To the reader: each result here is what a machine-learned model estimates the named functional would give, not a calculation or measurement. Some random noise has been added.

The pair stabilization energy (energy saved by combining two neutral defects into a neutral complex) that estimated HSE06 assigns to substitutional Zr on the Ge site as a nearest neighbour of one Na atom in an interstitial position in Ge (Fd-3m) is 0.6 eV.
In this work, the interfacial dopant segregation energy for the H interstitial at the junction of NiSi2 and SiGe(001) (remark: an idealized interface) at the estimated r2SCAN level is -1.43 eV.
The value we adopt for the estimated r2SCAN+rVV10 relaxed work of separation (cost per unit area of detaching the film, with the impurity on the more favourable face) of Bi(0001) in contact with MgB-ended MgB2(10-14) (aluminium diboride structure) across an interface containing an amount of Cl equivalent to 1.17 ML (remark: this method has passed no lab check, and failed one on pairs that react) is about 0.4 J/m².
Estimated HSE06 neutral-state binding energy for a single Se atom replacing N paired with an empty B lattice site at nearest-neighbour distance in bulk hexagonal BN: 8.7 eV.
Within estimated r2SCAN+rVV10, the relaxed film-substrate work of separation for Bi(0001) deposited over O at 4.8 atoms per nm² on FeB-type TiSi(210) (remark: this method has passed no lab check, and failed one on pairs that react) comes to about 0.5 J/m².
If you need the neutral binding energy (referenced to the two isolated neutral defects, positive if pairing is favoured) for substitutional vanadium on the Si site and Cu occupying one Si site side by side in SiGe (F-43m), estimated HSE06 gives 1.6 eV.
